These calculated values have been blurred a little, so none is exact

4H-silicon carbide, complex formed by a substitutional vanadium impurity at the silicon site and a substitutional boron impurity at the silicon site by approximate HSE06 -> (-2/-1) double acceptor level above the valence band 2.37 eV
theta-Al2O3 in C2/m, Mg on Al's site by approximate HSE06 -> (0/+1) donor level above the valence band 0.21 eV